Approximate values from a learned model for known or invented materials.

| formula | space group | system | method | remark | result |
|---|---|---|---|---|---|
| C2FeNb | R-3m | - | ML-DFT (r2SCAN) | - | plasma energy 3.4 eV |
| amorphous Sn65Ca24Mg11 oxide | - | - | ML-r2SCAN+rVV10 | a learned potential made the glass | formation energy E_f -2.1 eV atom⁻¹ |
| Ba2ZnSi2 | C2/m | - | ML-DFT (r2SCAN) | - | shear modulus 26 GPa |
| trigonal Sc2C(0001) on top of rhombohedral LaCuO2(01-12) | - | - | ML-r2SCAN+rVV10 with HSE06 band edges | this method failed a lab check | n-type SBH 0.9 eV |
| Al2GeN4Zn | I-42m | (0 0 1) face | ML-r2SCAN+rVV10 | - | ionization potential (IP) 5.2 eV |
| amorphous Ge20As29Te51 | - | - | ML-r2SCAN+D3 | a learned potential made the glass | energy of formation 0.1 eV atom⁻¹ |
| Ca2Pd2Sb | C2/c | (1 0 0) face | an ML model of the study of adsorption in HSE06 (starting from r2SCAN's structures) | - | E_ad of H using HSE06 -0.4 eV |
| RuO2 on Ge(110) | - | - | ML-r2SCAN with HSE06 band edges | this method failed a lab check | n-type SBH 0.5 eV |
| cubic CoSi2(111) deposited on 1T'-MoTe2(001) | - | - | ML-r2SCAN+rVV10 | this method failed a lab check | interfacial work of separation 0.6 J m-2 |
| LiHg2InS4 | Cm | - | ML-r2SCAN+rVV10 | - | mean κ_lat at 300 K with no phonon–isotope scattering (r2SCAN phonon BTE) 0.7 W/(m·K) |
| K2LiVO4 | P21 | - | ML-DFT (r2SCAN) | - | conduction-band effective mass 13 m0 |
| GaSb/Al0.5Ga0.5As0.25Sb0.75 heterostructure grown on GaSb(110) | - | - | ML-HSE06 + spin-orbit coupling | this method failed a lab check | conduction band offset ΔE_c (positive if lower in the first layer) 0.1 eV |
| Ba0.28Si0.24Te0.48 glass | - | - | ML-r2SCAN+rVV10 | a learned potential made the glass | density (d) 4.7 g cm⁻³ |
| NaK3Be2F8 | Pmma | - | ML-DFT (r2SCAN) | without LO-TO splitting | ω_max(Γ) 907 1/cm |
| SrPbZnWO6 | P-1 | - | ML-DFT (r2SCAN) | - | static ε_r 40 |
| MgSiO3 (magnesium metasilicate) | R-3 | point defect Li(Mg), in the growth regime where the defect forms most readily | ML-r2SCAN with HSE06 band edges | further charges may be stable | formation energy for E_F in the middle of the band gap -0.9 eV |
| Lu0.42Ti0.41Si0.17O1.79 glass | - | - | ML-r2SCAN with HSE06's shift | a learned potential made the glass; this method failed a lab check | estimated optical band gap E_g from the Tauc plot 4.4 eV |
| BiTi/a-Al2O3 gate stack | - | - | ML-DFT (r2SCAN) | a learned potential made the glass; this method failed a lab check | effective work function of the metal on the dielectric 4.1 eV |
| AlCr3Se8Zn2 | P4212 | - | ML-DFT (r2SCAN) | - | incompressibility 77 GPa |
| Ba2NiO3SbSc | P4/nmm | neutral point defect Va(O), O-rich conditions | ML-DFT (r2SCAN) | - | formation energy E_f 6.0 eV |
| Au2ScZn2 | I4/mmm | - | ML-DFT (r2SCAN) | - | enthalpy of formation -0.5 eV atom⁻¹ |
| GeO (germanium monoxide) | I41md | (1 1 0) face | ML-DFT (r2SCAN) | - | ionization potential (IP) 5.3 eV |
| ordered As2Te1.5Se1.5 | Cm | - | ML-optB86b-vdW | - | estimated band gap E_g 0.3 eV |
| Ag2O4Zn3 | P-3m1 | Va(O) migration, path: the easiest | ML-r2SCAN on a learned potential's paths | - | migration energy barrier 1.0 eV |